Learned estimates of DFT results:

formula	space group	case	method	remark	result
rhombohedral Ni<sub>2</sub>FeAsO<sub>6</sub>	R3, No. 146	-	ML-r²SCAN+U and HSE06	-	low-frequency dielectric constant 13.0
TiGa<sub>3</sub> (112) [I4/mmm]/Bi<sub>4</sub>Si<sub>3</sub>O<sub>12</sub> (110) [I-43d]	-	-	ML-r²SCAN+rVV10	this method failed a lab check	ideal work of separation 1.28 J/m²
Hf3NpSc2Ti6Ag4Te24	I4mm	-	ML-r2SCAN meta-GGA	-	formation enthalpy -0.82 eV per atom
O3Al8	C2/m	(10-1) surface	ML-r2SCAN meta-GGA	-	WF 3.95 eV
hexagonal Ti<sub>6</sub>Zr<sub>3</sub>N(10-10) slab	P6<sub>3</sub>/mcm, No. 193	-	ML-r2SCAN meta-GGA	-	γ<sub>surf</sub> 1.94 J/m²
a-(SiO<sub>2</sub>)<sub>0.83</sub>(Al<sub>2</sub>O<sub>3</sub>)<sub>0.117</sub>(B<sub>2</sub>O<sub>3</sub>)<sub>0.053</sub>	-	-	ML-r²SCAN+rVV10	a learned potential made the glass	formation energy -2.95 eV per atom
monoclinic Fe<sub>2</sub>Co<sub>3</sub>PtCuTe	P2<sub>1</sub>/m, No. 11	-	ML-r2SCAN meta-GGA	-	modulus of rigidity (G) 34.5 GPa
monoclinic YbNbO<sub>4</sub>	-	-	ML-r2SCAN meta-GGA	-	CBM effective mass 33 m0
triclinic C<sub>11</sub>H<sub>9</sub>N<sub>5</sub>OS	P-1, No. 2	-	ML-r²SCAN+rVV10	-	hole effective mass m<sub>p</sub>* 8.0 m0
orthorhombic ordered GeI<sub>0.5</sub>Br<sub>1.5</sub>	P2<sub>1</sub>2<sub>1</sub>2<sub>1</sub>, No. 19	-	ML-r²SCAN+rVV10	-	hole effective mass m<sub>p</sub>* 1.96 m0
Al<sub>3</sub>Pb/a-SiO<sub>2</sub>	-	-	ML-r2SCAN meta-GGA	a learned potential made the glass	work of adhesion W<sub>ad</sub> for rigid separation 0.28 J/m²
ZrZn<sub>2</sub> deposited on 6H-SiC (0001)	-	-	ML-r2SCAN meta-GGA	-	interface energy 0.99 J/m²
Zr<sub>2</sub>Pd deposited on β-Ga<sub>2</sub>O<sub>3</sub> (-201)	-	-	ML-r²SCAN with HSE06 band edges	this method failed a lab check	n-type barrier height -0.27 eV
hexagonal Nb<sub>3</sub>VS<sub>6</sub>	P6<sub>3</sub>22, No. 182	Nb–V antisite pair, charge: 0	ML-r2SCAN meta-GGA	-	E<sub>f</sub> (close antisite pair) 1.67 eV
tetragonal Li<sub>2</sub>ZnSnSe<sub>4</sub>	I-4, No. 82	-	ML-r²SCAN+rVV10	-	modulus of rigidity (G) 16.6 GPa
P63/mmc BN(0001) on F-43m ScNiBi(110)	-	-	ML-r²SCAN+rVV10	this method failed a lab check	ideal work of separation 0.34 J/m²